Properties predicted by machine learning for materials that may not exist (not first-principles results)

In₂Sn₃Br₈ (space group C2/m)
functional: ML-r²SCAN + spin-orbit coupling
valence spin splitting coefficient α: 0.0000 eV Å

Tl₂BiLaSe₄ (space group P2/m)
functional: ML-r²SCAN + spin-orbit coupling
valence spin splitting coefficient α: 0.0000 eV Å

Zn₃PtO₅ (space group Pmn2₁)
functional: ML-r²SCAN + spin-orbit coupling
valence spin splitting coefficient α: 0.1079 eV Å

Ca₂AsP₃Pd₂O₁₆ (space group I-42m)
functional: ML-r²SCAN + spin-orbit coupling
valence spin splitting coefficient α: 0.0717 eV Å

La₂Te₂S (space group Cmcm)
functional: ML-r²SCAN + spin-orbit coupling
valence spin splitting coefficient α: 0.0000 eV Å

K₂Sr(CO₃)₂ (space group R-3m)
functional: ML-r²SCAN + spin-orbit coupling
valence spin splitting coefficient α: 0.0000 eV Å

ordered Rb₀.₄Li₀.₆Br (space group C2/m)
functional: ML-r²SCAN + spin-orbit coupling
valence spin splitting coefficient α: 0.0000 eV Å

Li₃Bi₃HfS₈ (space group R-3m)
functional: ML-r²SCAN + spin-orbit coupling
valence spin splitting coefficient α: 0.0000 eV Å